Surrogate-model predictions

monoclinic ZrO₂ [P2₁/c, no. 14], Ba–N defect pair (Ba(Zr)–Nᵢ)
functional: ML-predicted HSE06
remark: shallow levels aren't counted
(3+/2+) defect level above the top of the valence band: 0.99 eV

α-CaF₂, Ti–F defect pair (Ti(Ca)–Fᵢ)
functional: estimated HSE06
pairing energy (Ti(Ca)²⁺ + Fᵢ⁰ → (Ti(Ca)-Fᵢ)²⁺, positive = bound): 0.25 eV

diamond-cubic Ge [Fd-3m], Al on Ge's site next to In on Ge's site
functional: ML-predicted HSE06
pairing energy (Al(Ge)⁻ + In(Ge)⁻ + h⁺ → (Al(Ge)-In(Ge))⁻, positive = bound): -0.27 eV

monoclinic Al₂O₃ [C2/m, no. 12], Cr interstitial migration, θ-phase, charge state +1
functional: surrogate HSE06
migration barrier: 0.41 eV